Estimates, from a fitted model

Columns: ML-estimated dielectric constant; ML-estimated thermal conductivity κ [W/mK]
Sr1.6Ba0.4YNbCe0.016S6.032 = 25.8, 0.87
Cd0.9Zn0.1As2 = 16.9, 1.72
AgSiRh0.9Al0.1O4 = 8.9, 2.46
BaVNbO6 = 18.4, 2.03
Al2CaN4O4Si3 = 7.9, 4.98
Ca4GdCo3O10 = 14.9, 2.52
orthorhombic Y2FeBO6 (Pnma, no. 62) = 17.7, 4.84
Ba2YbNbLa0.0004Ce0.0176O6.04 = 34.5, 3.04